CaSnF$_{6}$(1 1 0) surface (space group #225) by ML-r²SCAN => ionization potential 9.40 eV
ZrGa$_{2}$ (space group #70) by ML-r²SCAN, quasi-harmonic to first order => mean linear thermal expansion at 300 K by r2SCAN 11.6 10⁻⁶/K
RbAgHfSe$_{3}$ (space group #63) by ML-r²SCAN => bulk modulus 35.0 GPa
WSi$_{2}$(110) contact to ML SnS$_{2}$ by ML-r²SCAN+rVV10 => unrelaxed work of separation 3.17 J/m²
Cu(001) on ZnWO4(010) (wolframite structure) by ML-r²SCAN+rVV10 with HSE06 band edges => electron barrier 0.53 eV
In$_{0.4375}$Ga$_{0.5625}$As$_{0.4375}$Sb$_{0.5625}$/In$_{0.4375}$Ga$_{0.5625}$P$_{0.4375}$Sb$_{0.5625}$ interface, strained to InAs (110) by ML-HSE06 with spin–orbit coupling (remark: this method failed a lab check) => hole barrier from the first layer into the second 0.08 eV
Ra3ScB9O18 (space group P63/m) by ML-r²SCAN => hole mass 5.3 m_e
La$_{2}$Ir$_{5}$B$_{2}$ (space group #162) by ML-r²SCAN => predicted band gap 0.00 eV
MgMn(SeO$_{4}$)$_{2}$ (space group #119) by ML-r²SCAN => hole mass 8.3 m_e
tantalum silicon strontium oxide glass (Si/(Ta+Si+Sr) = 0.31, Sr/(Ta+Si+Sr) = 0.18) by ML-r²SCAN+rVV10 (remark: a learned potential made the glass) => Young's modulus 73 GPa
ZrCo$_{2}$Ge$_{2}$ (space group #139), Co and Ge on each other's sites, charge: 0 by ML-r²SCAN => energy to exchange two nearby atoms 2.32 eV
hafnium aluminum bismuth oxide glass (Hf$_{0.85}$Al$_{0.11}$Bi$_{0.04}$O$_{1.925}$) by ML-r²SCAN+rVV10 (remark: a learned potential made the glass) => Young's modulus 148 GPa
PdSi$_{26}$C$_{27}$(1 1 0) surface (space group #216) by ML-r²SCAN => surface energy 2.94 J/m2
silicon tin indium oxide glass (Sn/(Si+Sn+In) = 0.31, In/(Si+Sn+In) = 0.27) by ML-r²SCAN (remark: a learned potential made the glass) => static dielectric constant 9.7
La3BiO3 (space group C2/m), (100) surface by ML-r²SCAN => surface energy 0.65 J/m2
a-HfSiO$_{4}$ covered by CdSi by ML-r²SCAN (remark: a learned potential made the glass) => unrelaxed work of separation 0.61 J/m²